Output of a DFT surrogate (not first-principles results)

Calculations on Rb$_{2}$Sr$_{3}$Sc$_{2}$Sb$_{3}$Se$_{6}$Cl$_{11}$ [Pnma, no. 62] with ML-r2SCAN+rVV10 yield a compression modulus of 26.0 GPa.
Calculations on HoY3Se3S3 [I213] with ML-DFT (r2SCAN) yield a compression modulus of 59 GPa.